Rough figures, taken from calculations and perturbed at random.

For Cmcm Ta3N5(001) on F-43m GaSb(110), we find the approximate r2SCAN+rVV10 with HSE06 band edges electron barrier from GaSb into Ta₃N₅ to be about 0.0 eV.
We report the approximate r2SCAN+rVV10 with HSE06 band edges electron barrier from MoSe₂ into WTeSe for a WTeSe/MoSe₂ van der Waals heterostructure as -0.13 eV.
What does approximate r²SCAN give for the migration energy (Em) parallel to [0 0 1] of interstitial Al (Alᵢ) diffusion in zircon-type hafnium silicate (#141, +3 charge state)? about 0.2 eV.
Here the metastable trap level Et − Ev (+1/+2) for an In substitutional on Cd adjacent to a missing Te atom in cadmium telluride is given by approximate HSE06 as about 0.2 eV.
The approximate HSE06 functional places the pairing energy (Fermi energy at the valence band edge, > 0 is attractive) for a C substitutional on N adjacent to an O interstitial in β-silicon nitride at 2.35 eV.
Approximate r2SCAN (Ansatz, on a learned potential's structure, grain ang: 18, mesh ang: 45, relaxed ang: 11) puts the E_seg per defect for the W Σ9(114) GB + B (interstitial, site 1) at -3.95 eV.
Going by approximate r²SCAN, the pairing energy (Ca_{Hf}⁻² + Nb_{Hf}⁺¹ → (Ca_{Hf}-Nb_{Hf})⁻¹, > 0 is attractive) for a Ca substitutional on Hf adjacent to a Nb substitutional on Hf in baddeleyite-type hafnia should be -0.02 eV.
In this work, the shift in band alignment of In₀.₂₅Ga₀.₇₅As with respect to GaAs for P in place of As at the interface of In0.25Ga0.75As on GaAs(001) (1.56×10¹⁴ per cm²) at the approximate HSE06 level is 0.01 eV.
Based on approximate HSE06, the migration energy (Em) parallel to [0 0 1] for Pd migration by the interstitial mechanism in GeO2 (P42/mnm, rutile, charge 0) is estimated at 0.16 eV.
